{"compound": "ordered Mg0.6Zn0.4O", "space_group": "Cmcm", "method": "ML-HSE", "predicted band gap [eV]": 4.12}
{"compound": "Li2RhSeS2", "space_group": "C2/m", "method": "ML-HSE", "predicted band gap [eV]": 0.29}
{"compound": "Rb2Hg(SnO3)2", "space_group": "R-3m", "method": "ML-HSE", "predicted band gap [eV]": 2.78}
{"compound": "Sc2GeSe4", "space_group": "R-3m", "method": "ML-DD-r2SCANH with spin-orbit coupling", "predicted band gap [eV]": 1.56}
{"compound": "MgAg2Sn10Ru3S16", "space_group": "P-1", "method": "ML-HSE06+D3", "predicted band gap [eV]": 1.41}
{"compound": "LaZn2PN4", "space_group": "I-42m", "method": "ML-HSE", "predicted band gap [eV]": 3.07}
{"compound": "InFe7O12", "space_group": "P-1", "method": "ML-HSE", "predicted band gap [eV]": 3.13}
{"compound": "Ca2Pb3Se6S4", "space_group": "Imm2", "method": "ML-HSE", "predicted band gap [eV]": 1.25}